# A fitted model's guesses for real and hypothetical materials (not simulated directly)

ML-r2SCAN run on Sc6AuSb2 (P-62m), (10-11) surface finished: work function Φ = 3.2 eV
ML-r2SCAN run on MgGa2GeP4 (011) (Pc) finished: γ_surf = 0.8 J m-2
ML-r2SCAN run on SbCd2ScO6 (R3) finished: electronic contribution to the dielectric constant = 4.4
ML-HSE06 on a learned potential's paths run on Gd3Lu5O12 (P-3), Gd diffusing interstitially, ion charge: 3, path: the easiest finished: migration barrier E_m = 1.6 eV
ML-r2SCAN run on Pb3Ti3O6(BO3)2 (P-62m), neutral Ti monovacancy, Ti-rich finished: defect formation enthalpy ΔH_f = 13.0 eV
ML-r2SCAN+rVV10 with HSE06 band edges run on P-3m1 SnSe2(0001) on F-43m CdTe(111)B, fit 2 finished: valence band offset (SnSe2 relative to CdTe) = -1.0 eV
ML-r2SCAN+rVV10 with HSE06 band edges run on P4/mmm NbRu(111) on C2/m Gd3BiO3(100) (remark: this method failed a lab check; 4f levels left out) finished: n-type Schottky barrier height = 0.9 eV
ML-r2SCAN+rVV10 run on CuPdTe3 (P4/nmm), (102) surface finished: γ_surf = 0.5 J m-2
ML-r2SCAN+rVV10 run on Sr6PN2I3 (001) (C2/m), from the bulk band edges finished: E_vac − E_VBM = 4.8 eV
ML-r2SCAN+rVV10 with HSE06 band edges run on monolayer MoSe2 on TaS2 (remark: this method failed a lab check) finished: n-type Schottky barrier height = 1.8 eV
ML-r2SCAN with HSE06's shift run on amorphous SiTiZrOxNy (Si:Ti:Zr = 48:40:12, O:N = 41:59) (remark: a learned potential made the glass; this method failed a lab check) finished: estimated Tauc-plot optical bandgap = 3.2 eV
ML-r2SCAN+U run on ScGaCr2S6 (R3) (remark: without LO-TO splitting) finished: highest phonon wavenumber at q = 0 (without LO–TO splitting) = 369 1/cm
ML-RPBE run on GeLa4Te3 (201) (Cmmm) finished: H adsorption energy (RPBE) = 0.0 eV
ML-r2SCAN run on SrLa2Tl2O7 (I4/mmm) finished: conduction-band effective mass = 0.4 m0
ML-r2SCAN+rVV10 with HSE06 band edges run on monolayer InSe on NiTe2 (remark: this method failed a lab check) finished: n-type Schottky barrier height = 0.5 eV
ML-HSE06 run on RbDyS2 (R-3m), Cl at the S position (remark: further charges may be stable; 4f levels left out) finished: E(1+/0) - E_VBM = 3.2 eV
ML-r2SCAN run on amorphous Co0.46Fe0.37Nb0.17 (remark: a learned potential made the glass) finished: ρ = 8.5 g/cc
ML-r2SCAN run on Ta2InAgO7 (P4bm) finished: conduction-band effective mass = 0.6 m0
ML-r2SCAN+rVV10 with HSE06 band edges run on IrO2(110)/monolayer ZrS3 junction (remark: this method failed a lab check) finished: n-type Schottky barrier height = 0.8 eV
ML-HSE06 run on Fr2LaTiSi3As7 (Ibam), Ti on Fr's site (remark: further charges may be stable) finished: acceptor ionization energy (0/1−) = 1.1 eV
ML-r2SCAN+rVV10 run on amorphous Sr76Nb24 oxide (remark: a learned potential made the glass) finished: elastic modulus = 56 GPa
ML-r2SCAN+rVV10 with HSE06 band edges run on P63/mmc Ta2GaC(0001) on Fm-3m Ba2MgWO6(100) (remark: this method failed a lab check) finished: n-type Schottky barrier height = 0.6 eV
ML-HSE06 run on palladium thiophosphate (Pd3P2S8) (P-3m1), interstitial H (remark: further charges may be stable) finished: E(1+/0) - E_VBM = 1.9 eV
ML-r2SCAN+rVV10 run on hexagonal Tm(0001)/orthorhombic Cs2S3(110) interface (remark: this method failed a lab check) finished: ideal work of separation = 1.9 J m-2